Approximate values: calculated results with some random noise added.

If approximate DFT-r2SCAN is used for Se_Ge or Se_Si at the interface between Si and the Si₀.₇₅Ge₀.₂₅(001) substrate (1.66×10¹⁴ per cm²) (remark: the alloy is an ordered stand-in), the resulting segregation energy from bulk Si₀.₇₅Ge₀.₂₅ is 0.04 eV.
Within approximate DFT-HSE06, the E_bind (Fermi level at the valence band maximum, positive means attraction) for the Al–O complex (Al_Si–O_C) in 4H-SiC comes to 1.62 eV.
If you need the Em (3D) for diffusion of Zn-site Ca via Zn vacancies in zinc blende ZnTe (F-43m, no. 216, 2- charge state), approximate DFT-HSE06 gives about 2.4 eV.
Note that the approximate r2SCAN+rVV10 energy per unit area to separate the interface into unrelaxed slabs for TaN(100)/1L-PdS₂ (remark: the sheet didn't stay whole) is about 4.0 J/m2.
The approximate DFT-HSE06 number for the segregation energy from bulk In₀.₂₅Ga₀.₇₅N of P in place of N at the interface of In0.25Ga0.75N on GaN(0001) (2.85×10¹⁴ per cm²) is -0.06 eV.
The E_seg (bulk → site) obtained with approximate r2SCAN (Ansatz, on VASP's structure) for Al substituting for Si in atomic plane 4 of the interface between amorphous Ti₀.₅₀(Si,Ge)0.50 and Si₀.₅Ge₀.₅ (site 1, coordinated by 1 Ge and 3 Si, sample 3) is about -0.3 eV.
Next is Si on In's site next to Zn on In's site in bixbyite In2O3 (Ia-3), where approximate DFT-HSE06 puts the E_bind (neutral defects, positive means attraction) at about 2.77 eV.
The approximate DFT-r2SCAN functional places the single-vacancy formation energy for diffusion of W-site vanadium via W vacancies in bcc W (Im-3m, no. 229) at 3.9 eV.
In approximate r2SCAN (VASP, on a learned potential's structure, cutoff ev: 450, mesh ang: 45), the grain boundary segregation energy per defect associated with the Cu Σ9(114) GB with S segregated to the spacious substitutional site is about -0.04 eV.
Entry for the 2D heterostructure phosphorene/HfS₂ (remark: this method failed a lab check: barrier for holes): approximate r2SCAN+rVV10 with HSE06 band edges VBO (bottom layer − the top layer) = about -0.97 eV.
Estimated metastable donor level (1+/0) above Ev for the Ge–O complex (Ge_Al–Oᵢ) in α-Al₂O₃ (approximate DFT-r2SCAN): 2.9 eV.
The short answer is that the approximate DFT-r2SCAN segregation energy from bulk GaAs for substitutional Sn on the Ga or In site at the In₀.₅Ga₀.₅P/GaAs(001) heterointerface (0.78×10¹⁴ per cm²) is -0.03 eV.
The solute segregation energy ΔE_seg referenced to a bulk-like site in Ge obtained with approximate DFT-r2SCAN for H as an interstitial at the interface of Ge on Si(110) (1.59×10¹⁴ per cm²) is about -0.07 eV.
